Learned estimates of DFT results for possibly hypothetical materials.

ML-r2SCAN+rVV10 with HSE06 band edges predicts that P63/mmc BaNiO3(11-20) on I-42d CuInSe2(110) has a VBO (film relative to the substrate) of -2.2 eV.
ML-r2SCAN+rVV10 with HSE06 band edges gives R3m MoS2(0001) on F-43m CuCl(110) a VBO (film relative to the substrate) of 0.1 eV.
ML-r2SCAN+rVV10 with HSE06 band edges predicts that KF(100) (Fm-3m) deposited on Y3TaO7(100) (C2221), coincidence cell 3 has a VBO (film relative to the substrate) of -3.0 eV.
ML-r2SCAN+rVV10 with HSE06 band edges predicts that Al2O3(0001) (R-3c) deposited on NdNbO4(110) (C2/c), coincidence cell 2 (remark: 4f levels left out) has a VBO (film relative to the substrate) of -0.3 eV.